Estimated by a model fitted to DFT

At the ML-HSE level, a complex of copper incorporated on the indium sublattice and chlorine incorporated on the oxygen sublattice in cubic In2O3 shows an E_bind for Cl_O^{+1} + Cu_In^{-2} -> (Cl_O–Cu_In)^{-1} (energy released on pairing) of 1.64 eV.
At the surrogate HSE level, a complex of a carbon interstitial defect and indium incorporated on the gallium sublattice in monoclinic Ga2O3 (remark: shallow levels aren't counted) shows a transition level ε(+1/0) measured from the VBM of 3.25 eV.